These calculated values have been blurred a little, so none is exact.

The approximate HSE value of the transition level ε(1-/2-) measured down from the CBM for the magnesium–titanium complex (MgAl–TiAl) in alpha-Al₂O₃ is 1.51 eV.
Estimated donor ionization energy (1+/0) for the aluminum–calcium complex (AlZr–CaZr) in monoclinic ZrO₂ (remark: the host may rearrange around Al_Zr–Ca_Zr(+1); a lower state of Al_Zr–Ca_Zr(+1) may be missing; the host may rearrange around Al_Zr–Ca_Zr(0)) (approximate HSE): 4.98 eV.
Turning to a vacancy of S next to interstitial H in 2H-WS2 (P63/mmc), the approximate HSE transition level ε(0/1-) measured down from the CBM amounts to about 0.75 eV.
If you need the transition level ε(2+/1+) measured down from the CBM for an oxygen divacancy (VO–VO) in α-Al₂O₃, approximate HSE gives 4.21 eV.
Approximate HSE transition level ε(1+/1-) measured down from the CBM for the fluorine–hafnium complex (FO–HfLa) in A-La₂O₃: about 0.59 eV.
For the carbon interstitial (Cᵢ) in diamond cubic Si (Fd3̄m, cubic), the donor ionization energy (1+/0) expected from approximate HSE is about 1.0 eV.
This section concerns Si on Y's site next to Zr on Y's site in cubic Y2O3 (Ia-3), whose transition level ε(1-/2-) measured down from the CBM in approximate HSE is 0.16 eV.
With approximate HSE, the transition level ε(2+/0) measured down from the CBM for a tellurium divacancy (VTe–VTe) in sphalerite ZnTe (remark: v_Te–v_Te can rearrange into a lower defect) is 1.72 eV.
In this work, the donor ionization energy (1+/0) for the lanthanum–yttrium complex (LaHf–YHf) in ZrHfO₄ (Pc, monoclinic, alloy with ordered site occupancy) (remark: the host may rearrange around La_Hf–Y_Hf(+1)) at the approximate HSE level is 5.13 eV.
When the sulfur–hydrogen complex (S(N)–Hᵢ) in wurtzite GaN is treated with approximate HSE, the transition level ε(2+/0) measured down from the CBM is 0.8 eV.
Note that the approximate HSE transition level ε(1-/2-) measured down from the CBM for the vacancy–hydrogen complex (V(O)–Hᵢ) in zircon-type ZrSiO₄ is about 0.65 eV.
Within approximate HSE, the transition level ε(1-/2-) measured down from the CBM for the silicon–tantalum complex (SiHf–TaHf) in baddeleyite-type HfO₂ (remark: some electrons of Si_Hf–Ta_Hf(-2) may be the host's own) comes to 0.57 eV.
Estimated transition level ε(0/2-) measured down from the CBM for Ge on Zr's site next to Ti on Zr's site in monoclinic ZrO2 (P21/c) (approximate HSE): 1.3 eV.
The value we adopt for the approximate HSE transition level ε(2-/3-) measured down from the CBM of the barium–niobium complex (BaHf–NbHf) in monoclinic HfO₂ is 0.48 eV.
